Estimates, from a fitted model

ML-estimated cell parameter c [Å]:
CaRbBr3 (P63cm): 9.3
HfLi2N2 (P-3m1): 5.5
Sc0.06Nb0.94Fe2 (P63/mmc): 9.1
Ga6Pr (P4/nbm): 8.2
Cd4V3LiS12 (I-42d): 12.1
HoTlS2 (R-3m): 23.8
Eu2Ti3NiO10 (I4/mmm): 12.9
RuSnY (P63mc): 5.2
Lu8Ta (I4/mmm): 7.5
Ru5Al2Yb (I4/mmm): 7.7
Co3Ba4B3CO15 (P63): 6.6
RhBiK (P4/nmm): 9.6
CrCdKF6 (P-31c): 8.5
Sn0.747Ge0.083V0.155S2 (P-3m1): 10.0
Al5.47Hf6Pd1.53 (R-3m): 10.5
Mn2K2Se3 (P43212): 10.1